Output of a DFT surrogate

Task: estimate the ML-r2SCAN+rVV10 result for the Ge_K + K_Ge antisite pair in KGe3As3 (space group Pnma, no. 62) (charge: 0).
Answer: site-exchange energy for two neighboring atoms 2.17 eV

Task: estimate the ML-r2SCAN meta-GGA result for the Ga_Pd + Pd_Ga antisite pair in LaPd2Ga (space group Fm-3m, no. 225) (charge: 0).
Answer: site-exchange energy for two neighboring atoms 0.67 eV

Q: What does ML-r2SCAN meta-GGA give for the Sr_Sc + Sc_Sr antisite pair in Sr2Sc2O5 (space group I4/m, no. 87) (charge: 0)?
A: The site-exchange energy for two neighboring atoms is 2.12 eV.

Task: estimate the ML-r2SCAN meta-GGA result for the Rh_As + As_Rh antisite pair in RhAs2 (space group Pa-3, no. 205) (charge: 0).
Answer: site-exchange energy for two neighboring atoms 3.22 eV

Q: What does ML-r2SCAN+rVV10 give for the Ag_Hg + Hg_Ag antisite pair in Ag2HgTiS4 (space group I-42m, no. 121) (charge: 0)?
A: The site-exchange energy for two neighboring atoms is 0.11 eV.

Task: estimate the ML-r2SCAN+U result for the O_Mn + Mn_O antisite pair in Mn2O3 (space group P4/mnc, no. 128) (charge: 0).
Answer: site-exchange energy for two neighboring atoms 7.87 eV

Task: estimate the ML-r2SCAN+rVV10 result for the Pd_Ga + Ga_Pd antisite pair in Pd3Ga3Te4Se2 (space group C2, no. 5) (charge: 0).
Answer: site-exchange energy for two neighboring atoms 1.24 eV

Q: What does ML-r2SCAN meta-GGA give for W and Al on each other's sites in WMo2Al8 (space group C2/m) (charge: 0)?
A: The site-exchange energy for two neighboring atoms is 2.23 eV.

Task: estimate the ML-r2SCAN meta-GGA result for the Ga_Cs + Cs_Ga antisite pair in Cs3GaP4 (space group P-43m, no. 215) (charge: 0).
Answer: site-exchange energy for two neighboring atoms 2.68 eV

Q: What does ML-r2SCAN meta-GGA give for Hg and Zr on each other's sites in ZrHg (space group Pm-3m) (charge: 0)?
A: The site-exchange energy for two neighboring atoms is 1.64 eV.

Task: estimate the ML-r2SCAN meta-GGA result for Nb and Se on each other's sites in Nb14Se5 (space group Pnma) (charge: 0).
Answer: site-exchange energy for two neighboring atoms 1.73 eV

Q: What does ML-r2SCAN+U give for the Ir_Mn + Mn_Ir antisite pair in SrMnIrO6 (space group P312, no. 149) (charge: 0)?
A: The site-exchange energy for two neighboring atoms is 0.37 eV.

Task: estimate the ML-r2SCAN meta-GGA result for the Fe_Ni + Ni_Fe antisite pair in NiFeAs (space group P4/nmm, no. 129) (charge: 0).
Answer: site-exchange energy for two neighboring atoms 0.46 eV

Task: estimate the ML-r2SCAN+rVV10 result for the As_Se + Se_As antisite pair in Sr4AsSbSe (space group Cmcm, no. 63) (charge: 0).
Answer: site-exchange energy for two neighboring atoms 0.20 eV

Task: estimate the ML-r2SCAN+rVV10 result for the Sb_Y + Y_Sb antisite pair in Y2SbSe (space group Pmmn, no. 59) (charge: 0).
Answer: site-exchange energy for two neighboring atoms 6.77 eV

Q: What does ML-r2SCAN meta-GGA give for the Ba_Mg + Mg_Ba antisite pair in BaMg2S3 (space group Immm, no. 71) (charge: 0)?
A: The site-exchange energy for two neighboring atoms is 3.07 eV.

Q: What does ML-r2SCAN meta-GGA give for the In_Zn + Zn_In antisite pair in LaZnIn2 (space group Cmcm, no. 63) (charge: 0)?
A: The site-exchange energy for two neighboring atoms is 0.30 eV.

Task: estimate the ML-r2SCAN meta-GGA result for the Si_Sb + Sb_Si antisite pair in Sc8SbSi7O28 (space group Cm, no. 8) (charge: 0).
Answer: site-exchange energy for two neighboring atoms 1.60 eV

Q: What does ML-r2SCAN meta-GGA give for the Sr_Cu + Cu_Sr antisite pair in Sr2Cu5F14 (space group C2/c, no. 15) (charge: 0)?
A: The site-exchange energy for two neighboring atoms is 1.78 eV.

Task: estimate the ML-r2SCAN meta-GGA result for Sr and Sc on each other's sites in SrSc2O4 (space group Fd-3m) (charge: 0).
Answer: site-exchange energy for two neighboring atoms 1.48 eV

Q: What does ML-r2SCAN+rVV10 give for the As_Se + Se_As antisite pair in AsSe2 (space group P2_1, no. 4) (charge: 0)?
A: The site-exchange energy for two neighboring atoms is 0.93 eV.

Task: estimate the ML-r2SCAN meta-GGA result for the Sc_Ni + Ni_Sc antisite pair in Ca2Ni2Sc (space group C2/c, no. 15) (charge: 0).
Answer: site-exchange energy for two neighboring atoms 1.65 eV

Task: estimate the ML-r2SCAN+rVV10 result for the Al_Te + Te_Al antisite pair in SrAl2Te4 (space group P4/nbm, no. 125) (charge: 0).
Answer: site-exchange energy for two neighboring atoms 5.34 eV

Q: What does ML-r2SCAN+rVV10 give for the W_Hf + Hf_W antisite pair in HfW2O8 (space group P-3m1, no. 164) (charge: 0)?
A: The site-exchange energy for two neighboring atoms is 3.44 eV.

Q: What does ML-r2SCAN+rVV10 give for the Si_Sr + Sr_Si antisite pair in Sr2SiSe4 (space group Ama2, no. 40) (charge: 0)?
A: The site-exchange energy for two neighboring atoms is 3.70 eV.

Q: What does ML-r2SCAN meta-GGA give for the Nb–V antisite pair in Nb3VS6 (space group P6_322, no. 182) (charge: 0)?
A: The site-exchange energy for two neighboring atoms is 1.67 eV.

Task: estimate the ML-r2SCAN meta-GGA result for the As_Nb + Nb_As antisite pair in AsNb4O8 (space group F-43m, no. 216) (charge: 0).
Answer: site-exchange energy for two neighboring atoms 2.43 eV

Task: estimate the ML-r2SCAN meta-GGA result for the Mg_La + La_Mg antisite pair in La2MgIn9 (space group P4/mmm, no. 123) (charge: 0).
Answer: site-exchange energy for two neighboring atoms 0.56 eV

Task: estimate the ML-r2SCAN meta-GGA result for Co and Ga on each other's sites in Mn2CoGa (space group Imm2) (charge: 0).
Answer: site-exchange energy for two neighboring atoms 0.46 eV

Q: What does ML-r2SCAN meta-GGA give for the As_Cd + Cd_As antisite pair in Cd2(AsO4)(OH) (space group P-1, no. 2) (charge: 0)?
A: The site-exchange energy for two neighboring atoms is 3.62 eV.

Q: What does ML-r2SCAN meta-GGA give for Ni and Te on each other's sites in NiTe2 (space group Pa-3) (charge: 0)?
A: The site-exchange energy for two neighboring atoms is 3.66 eV.

Q: What does ML-r2SCAN meta-GGA give for the Ag_Mg + Mg_Ag antisite pair in La2Mg4NiAg (space group Amm2, no. 38) (charge: 0)?
A: The site-exchange energy for two neighboring atoms is 0.52 eV.